Properties predicted by machine learning for known or invented materials (not first-principles results)

compound; symmetry; case; theory; remark; (0/−1) defect level above the top of the valence band [eV]
Tb3ONSe2; C2/m; As on Se's site; ML-r²SCAN with HSE06 band edges; "further charges may be stable; 4f levels left out"; 1.19